Machine-learning estimates for possibly hypothetical materials

monoclinic Pd3MoV in C2/m, monoclinic was studied in ML-r2SCAN, where its Drude plasma frequency equals 2.73 eV.